Rough figures, taken from calculations and perturbed at random

According to approximate DFT-HSE06, Ga on Al's site next to Ge on Al's site in wurtzite AlN (P63mc) has a (+1/−1) thermodynamic transition level above the valence band edge of 4.7 eV.

According to approximate DFT-HSE06, a complex of Sr incorporated on the Hf sublattice and N incorporated on the O sublattice in polar orthorhombic hafnium oxide (Pca2_1, #29) (remark: the host may rearrange around N_O–Sr_Hf(+3)) has a (+3/+2) thermodynamic transition level above the valence band edge of 1.36 eV.

According to approximate DFT-HSE06, F on O's site next to a vacancy of O in α-quartz SiO2 (P3221) (remark: the host may rearrange around F_O(0)) has a pair binding energy (F_{O}^{0} + V_{O}^{0} ⇌ (F_{O}-V_{O})^{0}, > 0 is attractive) of 0.54 eV.

At the approximate DFT-HSE06 level, K hopping between interstitial positions in 4H-silicon carbide (+1 charge state) (remark: r2SCAN's barrier changed by -0.42 eV from the smaller supercell to the larger, so it may not be converged in the cell's size; At the highest saddle the closed shell isn't the lowest electronic state) shows a barrier to migration along the (0 0 1) plane of 1.96 eV.